Machine-learning estimates, not calculations

surrogate r²SCAN+rVV10 gives P63/mmc La(0001) on I4/mcm Cr5B3(112) a work of separation of 3.47 J/m².
surrogate r²SCAN+rVV10 gives a film of tetragonal Pt3Ge (112) on α-CaF2 (110) (remark: this method failed a lab check: work of separation) a work of separation of 0.8 J/m².
surrogate r²SCAN+rVV10 gives a film of β-Co (100) on cubic Laves phase MgCu2 (100) a work of separation of 3.49 J/m².
surrogate r²SCAN+rVV10 predicts that a film of cubic Xe (110) on monoclinic As2Se3 (010) has a work of separation of 0.17 J/m².
surrogate r²SCAN+rVV10 gives a film of cubic VN (100) on tetragonal SnO2 (101) (remark: this method failed a lab check: work of separation) a work of separation of 2 J/m².
surrogate r²SCAN+rVV10 predicts that a film of cubic LaMg (110) on cubic LaRu2 (110) has a work of separation of 3.06 J/m².
surrogate r²SCAN+rVV10 gives a film of rhombohedral Ge4As2Te7 (0001) on rhombohedral Ca2PI (0001) a work of separation of 0.16 J/m².
surrogate r²SCAN+rVV10 gives a film of hexagonal ZrB2 (10-11) on cubic Ba3SnO (110) a work of separation of 1.14 J/m².